Rough figures, taken from calculations and perturbed at random.

Here the conduction offset (film less substrate) for Pnma PbCl2(101) on I-42d AgInSe2(110) is given by approximate r2SCAN+rVV10 with HSE06 band edges as 0.7 eV.
The approximate r2SCAN+rVV10 with HSE06 band edges prediction for the conduction offset (film less substrate) of I-42d ZnGeP2(100) on Pnma BaI2(100) is about -0.79 eV.
With exchange and correlation described by approximate r2SCAN+rVV10 with HSE06 band edges, the conduction offset (film less substrate) for the AlInAs₂(100) [zincblende (110)]/Rh₂S₃(100) heterointerface is about 0.29 eV.
Density functional theory with approximate r2SCAN+rVV10 with HSE06 band edges puts the conduction offset (film less substrate) for the cubic SrZrO₃(100)/zinc-blende BN(100) heterointerface at -2.37 eV.
In this work, the conduction offset (film less substrate) for the cubic GeTe(110)/Lu₂Ti₂O₇(110) heterointerface at the approximate r2SCAN+rVV10 with HSE06 band edges level is about -0.71 eV.
In the case of the CuGaS₂(110)/AlP(110) heterointerface, the conduction offset (film less substrate) from approximate r2SCAN+rVV10 with HSE06 band edges is 0.29 eV.
